compound	space group	system	theory	remark	formation energy (EF = Eg/2) [eV]
Ca2ZnSe3	Cc	Zn on Ca's site, in the growth that favours it most	ML-r²SCAN+rVV10 with HSE06 band edges	further charges may be stable	0.34